Provenance: each value below was estimated by a machine-learned model emulating the named method, and none was calculated or measured. Some random noise has been added.

Within ML-HSE06, the binding energy (positive if they attract) (between neutral defects) for Te on O's site next to interstitial Ru in ceria (CeO2) (Fm-3m) comes to -0.4 eV.
Estimated binding energy (positive if they attract) (between neutral defects) for the (Sc_Ti–Tiᵢ) defect complex in tetragonal strontium titanium trioxide (I4/mcm) (ML-HSE06): 3.6 eV.
We consider the titanium–hafnium complex (Ti_Sn–Hfᵢ) in tetragonal SnO, for which the ML-HSE06 Eb (neutral pair from neutral constituents, > 0 is attractive) is about 0.2 eV.
Our ML-HSE06 estimate of the pairing energy (neutral defects, positive = bound) for a nearest-neighbor Va(Si)–Sn(Si) pair in N2 O1 Si2 (#36) is 3.2 eV.
Using ML-HSE06, we find that the binding energy (positive if they attract) (between neutral defects) for a complex of substitutional P on the O site and a vanadium interstitial in cuprite dicopper oxide is 1.04 eV.
We report the ML-HSE06 binding energy (positive if they attract) (between neutral defects) for Cr at an interstitial site next to vanadium at an interstitial site in zinc-blende BAs as 1.12 eV.
If you need the association energy (neutral pair from neutral constituents, energy cost of separating the pair) for the In-Na pair (In_Sn–Na_i) in rutile SnO2, ML-HSE06 gives about 3.29 eV.
Q: What is the ML-HSE06 binding energy (positive if they attract) (between neutral defects) for interstitial H next to interstitial O in wurtzite BeO (P63mc)? A: about 3.9 eV.
In this work, the pair binding energy for neutral pair from neutral constituents (isolated defects minus complex) for a pair made of Si incorporated on the Zr sublattice and Si incorporated on the O sublattice (Si_Zr–Si_O) in baddeleyite (ZrO2) at the ML-HSE06 level is 2.03 eV.
The table lists the ML-HSE06 binding energy (positive if bound) for neutral pair from neutral constituents for a P–Mo defect pair (PN–MoGa) in alpha-GaN as about 1.30 eV.
The binding energy (positive if they attract) (between neutral defects) obtained with ML-HSE06 for interstitial Cr next to interstitial S in hexagonal La2O3 (P-3m1) is about 4.29 eV.
Q: What is the ML-HSE06 pair binding energy (isolated defects minus complex) for neutral pair from neutral constituents for the Si<sub>P</sub>-Bi<sub>P</sub> associate in zinc-blende gallium(III) phosphide? A: 0.29 eV.
